intermetallic Y₂Pd₃Bi₂ (I2₁3); ML-r²SCAN; lowest plasmon energy: 12.3 eV
Au₂Rh₄Sb₄Si₃V₃ (Pmmm); ML-r²SCAN; lowest plasmon energy: 18.4 eV
NbCoB3 (Cmcm); ML-r²SCAN; lowest plasmon energy: 23.7 eV
Co₂NbPd₂Ta₂Ti₅ (Cm); ML-r²SCAN; lowest plasmon energy: 15.3 eV
intermetallic Sc₃PdGa₃ (C2/m); ML-r²SCAN; lowest plasmon energy: 13.9 eV
Sc6AsS5 (C2/m); ML-r²SCAN; lowest plasmon energy: 2.7 eV
lead scandium oxide (Pb₂ScO₄) (I4/mmm); ML-r²SCAN; lowest plasmon energy: 1.1 eV
intermetallic Mg₄Au₂Cu (C2/m); ML-r²SCAN; lowest plasmon energy: 9.8 eV
MnTi2CuN (P4/mmm); ML-r²SCAN; lowest plasmon energy: 13.9 eV
intermetallic Zn₁₀GaCu₈Ni₂₈ (P4/nmm); ML-r²SCAN; lowest plasmon energy: 11.5 eV
BaIr₃Mg₃SiZn₃ (R32); ML-r²SCAN; lowest plasmon energy: 13.2 eV
barium strontium copper oxide (Ba₂SrCuO₆) (Fm3̄m); ML-r²SCAN; lowest plasmon energy: 1.5 eV
Y5Hf3S (P63/mcm); ML-r²SCAN; lowest plasmon energy: 13.8 eV
strontium antimonide (Sr₈Sb) (P4₂/mnm); ML-r²SCAN; lowest plasmon energy: 7.1 eV
Pt3MnSi (C2/m); ML-r²SCAN; lowest plasmon energy: 19.3 eV
intermetallic La₂IrAl (P2₁/m); ML-r²SCAN; lowest plasmon energy: 12.0 eV
intermetallic Eu₃Ag₂In (P4/mmm); ML-r²SCAN; lowest plasmon energy: 10.3 eV
tantalum molybdenum selenide (Ta₂MoSe₆) (C2/m); ML-r2SCAN+rVV10; lowest plasmon energy: 21.4 eV
intermetallic Nb₄CuZn₅ (P4/mmm); ML-r²SCAN; lowest plasmon energy: 16.5 eV
MgNi₄P₄ScTa (P4/mmm); ML-r²SCAN; lowest plasmon energy: 20.4 eV
Cu2Sb3 (R-3c); ML-r2SCAN+rVV10; lowest plasmon energy: 15.8 eV
intermetallic Ca₃Al₇ (C2/m); ML-r²SCAN; lowest plasmon energy: 13.2 eV
intermetallic Mg₂PdIn₃ (Pmm2); ML-r²SCAN; lowest plasmon energy: 11.5 eV
scandium zinc ruthenium oxide (Sc₂ZnRu₂O) (P3̄m1); ML-r²SCAN; lowest plasmon energy: 11.4 eV